Estimates, from a fitted model

For each compound: ML-estimated band gap [electronvolts]; ML-estimated volume per atom [Å³]
Na3MoIO4: 4.11 19.0
Cs4MnP0.02As1.98S8: 2.16 32
Mn2V0.06ZnMo0.94O6: 2.11 11.8
ZnInGaSe3O: 2.31 23
Cs2NaGdBr5.76O0.24: 4.62 36
Cu0.56Mn0.44SeO3: 2.83 13.5
YH2PO5: 7.30 10.3
orthorhombic Ba0.18Sr0.82Si2 (Pnma): 1.07 25